Machine-learning estimates, not calculations

Task: estimate the surrogate HSE06 result for Y on the Zr sublattice with the Ti-on-Zr substitution as its nearest neighbour in Hf0.5Zr0.5O2 in hafnia's polar orthorhombic form, with Hf and Zr in alternate (001) planes (remark: shallow levels aren't counted).
Answer: E(-1/-2) − E_VBM 4.01 eV

Q: What does surrogate HSE06 give for the P_O-Ta_Zr pair in m-ZrO2?
A: The binding energy of the neutral pair is 2.83 eV.

Q: What does surrogate HSE06 give for the nearest-neighbour configuration of Te occupying one Ge site and one Ta atom in place of a host Ge atom in germanium (remark: shallow levels aren't counted)?
A: The thermodynamic charge transition level (+3/+2) from the valence band is 0.33 eV.

Task: estimate the ML-r2SCAN result for vacancy-mediated Ge_Ta (V_Ta partner) in TaC (rock-salt).
Answer: activation energy for migration 4.61 eV